Machine-learning estimates, not calculations

estimated r²SCAN+rVV10 predicts that cubic BaNbO₃(100) covered by NaCl-type ThP(100) has an interfacial work of separation of 2.4 J m⁻².
estimated r²SCAN+rVV10 gives orthorhombic Ca₂Sn(100) covered by body-centered cubic Nb(110) (remark: this method failed a lab check: work of separation) an interfacial work of separation of 1.5 J m⁻².
estimated r²SCAN+rVV10 gives face-centered cubic Rh(111) covered by cubic NiAl(110) an interfacial work of separation of 4.8 J m⁻².
estimated r²SCAN+rVV10 gives tetragonal CuAu(110) covered by cubic Cu₃Au(111) an interfacial work of separation of 2.9 J m⁻².
estimated r²SCAN+rVV10 gives monoclinic Ta₂O₅(100) covered by tetragonal Zr₃GeO₈(101) an interfacial work of separation of 1.7 J m⁻².
estimated r²SCAN+rVV10 gives t-ZrO₂(100) covered by half-Heusler LiAlSi(110) an interfacial work of separation of 1.3 J m⁻².
estimated r²SCAN+rVV10 gives body-centered cubic W(110) covered by tetragonal W₂B(211) an interfacial work of separation of 6.3 J m⁻².
estimated r²SCAN+rVV10 predicts that hexagonal NbN(101̄1) covered by hexagonal Re(101̄0) has an interfacial work of separation of 4.6 J m⁻².
estimated r²SCAN+rVV10 gives trigonal MgCl₂(0001) covered by tetragonal Pt₂Si(100) (remark: this method failed a lab check: work of separation) an interfacial work of separation of 0.3 J m⁻².
estimated r²SCAN+rVV10 predicts that cubic AlAs(111)B covered by cubic PbF₂(111) has an interfacial work of separation of 1 J m⁻².
estimated r²SCAN+rVV10 gives P63/mmc Ti3Al(0001) on R32 Ni3Se2(10-11) an interfacial work of separation of 3 J m⁻².
estimated r²SCAN+rVV10 predicts that monoclinic Sc₂Si₂O₇(110) covered by trigonal SiTe₂(0001) (remark: this method failed a lab check: work of separation) has an interfacial work of separation of 0.3 J m⁻².